Estimates, from a fitted model

Table. ML-estimated formation energy [eV/atom].
P4/nmm NaAgSe is -0.68
Se2O3F2 is -1.15
Ti2Rh is -0.55
Ti3Al2(GeO4)3 is -2.71
P6222 Fe0.5Cr0.5Si2 is -0.27
Ir5O4 is -0.38
Rh2Se3 is -0.46
R-3 Gd3Ni4 is -0.39